Estimated by a model fitted to DFT

Nb (111)/V₃S (110) was studied in surrogate r2SCAN+rVV10, where its work of separation equals 3.8 J/m². Within surrogate r2SCAN+rVV10, Ca₄As₂O (001)/ScPtSb (110) is found to have a work of separation of 1 J/m².